Machine-learning estimates, not calculations

monoclinic Ga4GeO8 (001) covered by hexagonal WN (10-10) was studied in ML-estimated r2SCAN+rVV10 (remark: this method failed a lab check: work of separation), where its ideal work of separation equals 0.95 J m⁻².
chalcopyrite CaGeN2 (001) covered by tetragonal BaTiO3 (100) was studied in ML-estimated r2SCAN+rVV10, where its ideal work of separation equals 2.19 J m⁻².
Within ML-estimated r2SCAN+rVV10, Hf(0001) on NiSi2(110) (fluorite structure) (remark: this method has passed no lab check, and failed one on pairs that react) is found to have an ideal work of separation of 4.04 J m⁻².
Pm-3m NdB6(111) on P63/mmc La(0001) was studied in ML-estimated r2SCAN+rVV10, where its ideal work of separation equals 2.19 J m⁻².
Within ML-estimated r2SCAN+rVV10, P-31c Ti6O(10-10) on Im-3m Mo(110) is found to have an ideal work of separation of 4.4 J m⁻².
Within ML-estimated r2SCAN+rVV10, P-3m1 La2O3(0001) on P3121 BeF2(10-10) is found to have an ideal work of separation of 1.51 J m⁻².
Within ML-estimated r2SCAN+rVV10, tetragonal BaTiO3 (110) covered by cubic LaMg (110) (remark: this method failed a lab check: work of separation) is found to have an ideal work of separation of 2.45 J m⁻².
Within ML-estimated r2SCAN+rVV10, CrB-type TaB (010) covered by tetragonal CuAu (110) is found to have an ideal work of separation of 3.92 J m⁻².
Within ML-estimated r2SCAN+rVV10, Pm-3m FeRh(100) on Pbca PdSe2(001) (remark: this method failed a lab check: work of separation) is found to have an ideal work of separation of 2.56 J m⁻².
Within ML-estimated r2SCAN+rVV10, hexagonal Ti5Si3 (0001) covered by cubic La (100) is found to have an ideal work of separation of 2.66 J m⁻².
tetragonal Ba2TiSi2O8 (100) covered by TaN (10-10) [P-62m] was studied in ML-estimated r2SCAN+rVV10 (remark: this method failed a lab check: work of separation), where its ideal work of separation equals 1.9 J m⁻².
Within ML-estimated r2SCAN+rVV10, Fm-3m Th(111) on P6/mmm TaB2(10-11) is found to have an ideal work of separation of 3.01 J m⁻².